compound	functional	remark	E_form [eV atom⁻¹]
a-Si–Ta–O (31.4 at.% Si, 1.7 at.% Ta and 66.9 at.% O)	ML-r²SCAN+rVV10	a learned potential made the glass	-2.98
a-Si–Ca–B–O–N (21.7 at.% Si, 13.6 at.% Ca, 7.2 at.% B, 36.8 at.% O and 20.7 at.% N)	ML-r²SCAN+rVV10	a learned potential made the glass	-2.36
a-Te–Hf–O (28.7 at.% Te, 4.7 at.% Hf and 66.7 at.% O)	ML-r²SCAN+rVV10	a learned potential made the glass	-1.45
a-Nb–Y–O (17.2 at.% Nb, 15.9 at.% Y and 66.9 at.% O)	ML-r²SCAN+rVV10	a learned potential made the glass	-3.35